# Estimates from a network trained on simulations for possibly hypothetical materials

Sr$_2$AsI [R$\bar{3}$m, rhombohedral] by ML-r2SCAN+rVV10 and r2SCAN -> hole–LO-phonon Fröhlich coupling α$_h$ 3.6
AuIn3N4 [Cm] by ML-r2SCAN -> hole–LO-phonon Fröhlich coupling α$_h$ 0.72
Cu2PbGeSe4 [I-42m] by ML-r2SCAN -> hole–LO-phonon Fröhlich coupling α$_h$ 0.75
PbThS$_3$ [Pnma, orthorhombic] by ML-r2SCAN -> hole–LO-phonon Fröhlich coupling α$_h$ 1.93